Surrogate-model predictions

Task: estimate the surrogate r²SCAN+rVV10 result for hexagonal AlB<sub>2</sub> (0001) on hexagonal Ni<sub>3</sub>N (10-11).
Answer: work of separation W<sub>sep</sub> 4.6 J/m²

Q: What does surrogate r²SCAN+rVV10 give for tetragonal MoO<sub>2</sub> (100) on L12 HfIr<sub>3</sub> (111)?
A: The work of separation W<sub>sep</sub> is 2.86 J/m².